Estimated by a model fitted to DFT

When Pt₂Si(101) on top of TbHg(100) is calculated with ML-r2SCAN+rVV10, the work of separation is 3.6 J/m².

We ran ML-r2SCAN+rVV10 on HfTe₂(0001) on top of YB₄(100) and found that its work of separation is 1.1 J/m².